ML-r2SCAN+rVV10 predicts that O1 P2 Si2 in P-3m1 has a mh* of 0.69 m0.
ML-r2SCAN+rVV10 predicts that Ga1 I1 Se1 in I41/a has a mh* of 1.79 m0.